Rough figures, taken from calculations and perturbed at random

approximate HSE06 predicts that the B_Si substitutional defect and the F-on-C substitution on neighbouring sites in 4H-SiC has an energy gain upon B_Si(-1) + F_C(+3) → B_Si–F_C(+2) of 2.74 eV.
approximate HSE06 gives a Mg_Hf substitution paired with a S_O substitution in baddeleyite-type HfO2 a neutral complex dissociation energy of 3.49 eV.
approximate r2SCAN predicts that Co(i)(+1) in BeO (wurtzite, unpaired electrons: 2) has an activation energy for migration (within the (0 0 1) plane) of 0.55 eV.
approximate HSE06 gives B on interstitial sites, q = +1 in GaAs [F-43m] (zinc-blende) an activation energy for migration (in all three dimensions) of 0.44 eV.
approximate r2SCAN predicts that Sn atom at an interstitial site [0] in orthorhombic Si2N2O has a migration barrier (along [0 0 1]) of 1.29 eV.
approximate HSE06 predicts that As on Si's site next to C on Si's site in diamond cubic Si [Fd-3m] has a binding energy of the -1 complex of -0.16 eV.
approximate HSE06 gives zinc substituting for gallium paired with a missing antimony atom in zinc-blende GaSb (remark: the host may rearrange around Zn_Ga–v_Sb(-2); v_Sb(-1) can rearrange into a lower defect; v_Sb can rearrange into a lower defect) an energy lowering upon pairing, Zn_Ga(-1) + v_Sb(-1) → Zn_Ga–v_Sb(-2) of 0.36 eV.
approximate HSE06 predicts that the nearest-neighbour configuration of a single Li atom replacing Ga and the Li_i defect in monoclinic Ga2O3 (remark: the host may rearrange around Li_Ga–Li_i(+2)) has a thermodynamic charge transition level (+2/+1) from the valence band of 0.77 eV.
approximate HSE06 gives a complex of fluorine in place of one oxygen atom and sulfur on the oxygen site in wurtzite ZnO [P63mc] a binding energy with the Fermi level at the conduction band's bottom of -0.13 eV.
approximate HSE06 gives substitutional yttrium on the hafnium sublattice paired with an Y_Zr substitution in HfZrO4 [Pc] (an ordered alloy) a transition level above valence band (0/-2) of 1.22 eV.
approximate HSE06 gives a vacancy on the O site beside a Cu vacancy in cuprite (Cu2O) (remark: the host may rearrange around v_Cu(0)) a binding energy at E_F = the valence band's top of -0.31 eV.
approximate HSE06 predicts that a F atom occupying an O site next to F on the O site in antiferrodistortive SrTiO3 (remark: sensitive to the host's soft mode; the perfect host can distort, which the reference lacks) has a defect-pair binding energy for F_O(+1) + F_O(+1) → F_O–F_O(+2) of -0.33 eV.
approximate HSE06 gives the Cr interstitial [+3] in Al2O3 (corundum, unpaired electrons: 3) (remark: 1 of the search's elastic bands or relaxations gave no result, which could hide a lower path) a migration barrier (along [0 0 1]) of 3.2 eV.
approximate HSE06 gives the 1NN complex of one Mg atom in place of a host B atom with the Si_B substitutional defect in bulk hexagonal BN (remark: the host may rearrange around Mg_B–Si_B(-2)) a binding energy at E_F = the conduction band's bottom of 1.29 eV.
approximate HSE06 gives the Al monovacancy paired with the Sr_La substitutional defect at nearest-neighbour distance in rhombohedral LaAlO3 (remark: the host may rearrange around Sr_La–v_Al(+1); a lower state of Sr_La–v_Al(+1) may be missing; the host may rearrange around Sr_La–v_Al(0)) a thermodynamic charge transition level (+1/0) from the valence band of 0.69 eV.
approximate HSE06 predicts that one Na atom in place of a host Mg atom paired with the Ti-on-Mg substitution at nearest-neighbour distance in MgO [Fm-3m] has a Fermi-level-dependent binding energy at mid-gap of 0.48 eV.